Machine-learning estimates, not calculations

compound	theory	remark	interface separation energy [J m-2]
t-ZrO$_{2}$(001)/orthorhombic GeS(100)	ML-estimated r2SCAN+rVV10	-	0.3
face-centered cubic Pd(100)/tetragonal HgCdTe$_{2}$(100) [zincblende (110)]	ML-estimated r2SCAN+rVV10	this method failed a lab check: work of separation	2